Estimated by a model fitted to DFT

crystal & method & remark & interfacial work of separation [J/m^2] \\
\hline
Cu(001) deposited on Na$_{2}$O(111) & ML-predicted r2SCAN+rVV10 & this method failed a lab check: a work of adhesion's change between two substrates & 0.57 \\
Fm$\bar{3}$m Pd(100) deposited on P6$_{3}$/mmc Ru$_{2}$B$_{3}$(10$\bar{1}$1) & ML-predicted r2SCAN+rVV10 & - & 4.5 \\